Machine-learning estimates for materials that may not exist (not calculations):

Sr4SiSe2 in I-42d, V(Se) by ML-DD-RSH-CAM (remark: further charges may be stable) => transition level above valence band (+1/0) 1.11 eV